# Output of a DFT surrogate for known or invented materials (not simulated directly)

ML-r2SCAN run on AgAlTe2 (space group Pmc21) finished: electron effective mass m* = 0.169 m₀
ML-r2SCAN run on a-HfSiO₄–AlGa interface (remark: a learned potential made the glass; this method failed a lab check) finished: effective workfunction Φ_eff = 4.05 eV